Estimated by a model fitted to DFT

Calculations on the Im$\bar{3}$m Ta(110)/Fm$\bar{3}$m Pd(110) interface with ML-estimated r²SCAN+rVV10 yield a work of separation (WoS) of 5.43 J m⁻².
With ML-estimated r²SCAN+rVV10, we obtain for the P$\bar{6}$2m Pt$_2$Ge(10$\bar{1}$1)/I4/mmm CaO$_2$(001) interface (remark: this method failed a lab check: work of separation) a work of separation (WoS) of 1.11 J m⁻².
With ML-estimated r²SCAN+rVV10, we obtain for the I4/mmm NbGa$_3$(001)/I4/mmm NbPd$_3$(001) interface a work of separation (WoS) of 4.89 J m⁻².
With ML-estimated r²SCAN+rVV10, we obtain for P42/mnm RuO2(101) on R-3m B6O(10-11) (remark: this method failed a lab check: work of separation) a work of separation (WoS) of 3.91 J m⁻².
Calculations on the P6$_3$/mcm Hf$_5$Si$_3$(10$\bar{1}$0)/Cmc2$_1$ Sr$_2$Nb$_2$O$_7$(010) interface with ML-estimated r²SCAN+rVV10 (remark: this method failed a lab check: work of separation) yield a work of separation (WoS) of 2.67 J m⁻².
With ML-estimated r²SCAN+rVV10, we obtain for Mg(0001) on Ti2N(101) (anti-rutile structure) (remark: this method has passed no lab check, and failed one on pairs that react) an interfacial cleavage energy of 2.07 J m⁻².
Calculations on the P4$_2$/mnm RuO$_2$(100)/P6$_3$mc BeO(11$\bar{2}$0) interface with ML-estimated r²SCAN+rVV10 (remark: this method failed a lab check: work of separation) yield a work of separation (WoS) of 0.4 J m⁻².
Calculations on the P4/nmm InBi(001)/Im$\bar{3}$m W(100) interface with ML-estimated r²SCAN+rVV10 yield a work of separation (WoS) of 2.82 J m⁻².
With ML-estimated r²SCAN+rVV10, we obtain for F-43m SiC(100) on P63/mmc LaSeF(10-12) a work of separation (WoS) of 2.34 J m⁻².
Calculations on Immm V3B4(112) on P63/mmc Mo2GaC(0001) with ML-estimated r²SCAN+rVV10 yield a work of separation (WoS) of 5.58 J m⁻².
With ML-estimated r²SCAN+rVV10, we obtain for Pmmn RuB2(001) on Pm-3m ScPt3(111) a work of separation (WoS) of 3.66 J m⁻².
Calculations on Fm-3m Ca(111) on Fm-3m K2SnCl6(110) with ML-estimated r²SCAN+rVV10 (remark: this method failed a lab check: work of separation) yield a work of separation (WoS) of 2.15 J m⁻².
Calculations on R-3m Bi(0001) on R-3c Al2O3(01-12) with ML-estimated r²SCAN+rVV10 (remark: this method failed a lab check: work of separation) yield a work of separation (WoS) of 0.39 J m⁻².
With ML-estimated r²SCAN+rVV10, we obtain for the Fm$\bar{3}$m Au(100)/Fm$\bar{3}$m Ag(100) interface a work of separation (WoS) of 2.75 J m⁻².
With ML-estimated r²SCAN+rVV10, we obtain for the P2$_1$ Te$_2$O$_5$(100)/Fm$\bar{3}$m Na$_2$S(111) interface a work of separation (WoS) of 1.29 J m⁻².
Calculations on the C2/m Pt$_3$Si(10$\bar{1}$)/P6$_3$/mmc CuAlO$_2$(10$\bar{1}$0) interface with ML-estimated r²SCAN+rVV10 (remark: this method failed a lab check: work of separation) yield a work of separation (WoS) of 1.38 J m⁻².